Estimates for ideal, clean interfaces

compound	method	remark	work of separation [J/m2]
SmRh(110) (Pm-3m) on top of W5Si3(101) (I4/mcm)	ML-r2SCAN+rVV10	-	3.6
YRh2(111) (Fd-3m) on top of Ta(111) (Im-3m)	ML-r2SCAN+rVV10	-	4.3
ScNi2(110) (Fd-3m) on top of Si(110) (Fd-3m)	ML-r2SCAN+rVV10	this method failed a lab check: work of separation	4
NbRu(101) (P4/mmm) on top of LiTaO3(11-20) (R3c)	ML-r2SCAN+rVV10	this method failed a lab check: work of separation	2.7